Estimates, from a fitted model

For each compound: ML-estimated polycrystalline shear modulus [GPa]; ML-estimated total thermal conductivity [W/m·K]
Cr$_{0.25}$B$_{0.75}$ = 220, 35
P$_2$Se$_2$O = 9, 2.1
RbDyH$_4$ = 16, 2.6
Ti$_{0.4}$Fe$_{0.6}$B$_{1.97}$ = 180, 31
Cu$_2$Pt = 63, 170
Ce$_{0.85}$La$_{0.15}$ = 13, 7.8
Mg3Al2Ge3O12 = 90, 4.3
Yb3Al0.25Ga4.75Se12 = 20, 1.1
HfGe$_6$Ru$_6$ = 100, 3.5
ScOsHg [P$\bar{6}$2m] = 58, 14
Ca$_{0.98}$Sr$_{0.02}$CO$_3$ = 34, 1.9
LuSn$_2$ = 37, 24
CeRu2CP = 78, 4.6
YbCdW2 = 55, 19
FeTa2 = 90, 18
Ca$_{0.06}$Mg$_{0.06}$Mn$_{2.43}$Si$_3$Al$_{1.98}$Fe$_{0.47}$O$_{12}$ = 100, 4.2